ML-DD-RSH-CAM gives a missing Cu atom in Cu2MgSiTe4 (I-42m) (remark: further charges may be stable) a transition level above valence band (0/-1) of 0.0 eV. ML-r²SCAN+rVV10 with HSE06 band edges gives Sb substituting for Te in Ba3SrGa2Te2Se5 (I-4) (remark: further charges may be stable) a transition level above valence band (0/-1) of 1.1 eV.